Properties predicted by machine learning for known or invented materials (not first-principles results)

We ran ML-r2SCAN+rVV10 on Ir(111) in contact with B-terminated W2B(001) (CuAl2 structure) (remark: this method failed a lab check) and found that its reversible work per unit area to separate the interface into two free surfaces is 4.94 J/m^2.